A fitted model's guesses (not first-principles results).

ML-r2SCAN+U run on monoclinic Ca₂MnAl₂Be₃O₁₂(OH) (#11), (1 0 -1) slab, from the bulk band edges finished: IP = 6.36 eV